Every entry in this file is a machine-learned estimate of what the listed functional would return, not a calculated or measured result. Some random noise has been added.

The ML-estimated HSE06 number for the pair binding energy of the nearest-neighbour pair of Ba on the Al sublattice and the Co_i defect in zinc-blende AlAs (remark: all defects neutral) is 2.02 eV.
This section concerns the nearest-neighbour pair of Cl occupying one O site and the V_N defect in Si2N2O (Cmc21), whose neutral-pair binding energy in ML-estimated HSE06 is about 3.8 eV.
The ML-estimated HSE06 number for the binding energy (drop in energy from two distant neutral defects to one neutral pair) of interstitial Ta and Sb on the Si sublattice in adjacent positions in the SiC (P63mc) lattice is 0.3 eV.
ML-estimated HSE06 puts the neutral-state binding energy for the Te-on-O substitution next to a single As atom replacing Y in bixbyite Y2O3 at about 1.1 eV.
Note that the ML-estimated HSE06 pairwise binding energy for a complex of an extra Cl atom between lattice sites and one Fe atom in an interstitial position at nearest-neighbour separation in AlN (P63mc) (remark: all defects neutral) is 2.72 eV.
In the ML-estimated HSE06 description of Na substituting for Mo and a single Ta interstitial in adjacent positions in the bulk 2H-MoS2 lattice (remark: all defects neutral), the defect-defect binding energy is 2.4 eV.
Result for 3C-SiC with an interstitial Nb atom sitting right next to one Cr atom in an interstitial position (remark: all defects neutral), ML-estimated HSE06 level, defect-defect binding energy: 3.08 eV.
For an adsorbed Ru atom paired with the Au adatom at nearest-neighbour distance in monolayer MoTe2 (remark: all defects neutral), the pairwise binding energy expected from ML-estimated HSE06 is 1.26 eV.
In ML-estimated HSE06, the neutral-pair binding energy (positive when the pair is more stable than its separate neutral parts) associated with a defect pair in CaF2 (Fm-3m) with Li occupying one Ca site next to P on the F sublattice is about 3.6 eV.
Method: ML-estimated HSE06; property: pair binding strength (energy by which the neutral pair lies below its separate neutral constituents); structure: the first-neighbour pair formed by substitutional Se on the As site and the Sb_B substitutional defect in zinc-blende BAs; value: 0.4 eV.
For N substituting for O adjacent to a vacancy on the O sublattice in La2O3 (P-3m1), ML-estimated HSE06 gives the binding energy (neutral pair relative to its separate neutral parts, positive if bound) as 3.3 eV.
As for a complex of Se substituting for C and P at a site normally held by Si at nearest-neighbour separation in SiC (P63mc), the pair binding energy (energy of the isolated neutral defects minus that of the neutral pair) with ML-estimated HSE06 comes out at 1.65 eV.
The ML-estimated HSE06 result for the neutral binding energy (referenced to the two isolated neutral defects, positive if pairing is favoured) of one Te atom in place of a host S atom and As occupying one Mo site on neighbouring sites in monolayer MoS2 is 0.6 eV.
Method: ML-estimated HSE06; property: binding energy; structure: an extra N atom between lattice sites and the As_Ga substitutional defect in adjacent positions in the GaSb (F-43m) lattice (remark: all defects neutral); value: about 1.4 eV.
